At the ML-r²SCAN level, the (110) surface of Sr2CoAsN [P4/mmm] shows a work function of 2.5 eV.

At the ML-r²SCAN level, a RhZr gate on amorphous ZrO₂ (remark: a learned potential made the glass) shows a unrelaxed work of separation of 3.5 J/m².

At the ML-r²SCAN level, melt-quenched amorphous Si₀.₇₄Zn₀.₂₆Ox (remark: a learned potential made the glass) shows a static dielectric constant of 5.3.

According to ML-r2SCAN+rVV10, monoclinic Tl₂Sc₂ZrSe₆ (100) [C2/m] has an ionization energy of 4.6 eV.

At the ML-r2SCAN+rVV10 level, monoclinic Ca₆Sb₃P [P2₁/c] shows a mean electron mass of 0.7 m_e.

At the ML-r2SCAN with HSE06 band edges level, B on Sn's site in Sn3GeO8 [Immm] (in the growth that favours it most) (remark: further charges may be stable) shows a formation energy with Fermi level in mid gap of 2.5 eV.

According to ML-r2SCAN+rVV10 with HSE06 band edges, the ZrC(100)–1L-ZrSe₂ interface (remark: this method failed a lab check) has an electron barrier of 0.2 eV.

According to ML-r²SCAN, melt-quenched amorphous Sc-B-O-N (cation ratio Sc:B = 72:28, N/(N+O) = 0.65) (remark: a learned potential made the glass) has a static dielectric constant of 19.

At the ML-r2SCAN+rVV10 level, orthorhombic Ac₃BSe₆ [Cmc2₁] shows a mean electron mass of 1.0 m_e.

According to ML-HSE06, Y substituting for Ba in orthorhombic BaAl₄O₇ [Pnma] (remark: further charges may be stable) has a transition level above valence band (+1/0) of 5.4 eV.

According to ML-r2SCAN+U+rVV10, Li2MnP2O7 [P21/c] has a predicted band gap of 4.7 eV.

At the ML-r²SCAN level, monoclinic Ca₂Os₃B₅ [C2] shows a plasma frequency of 2.1 eV.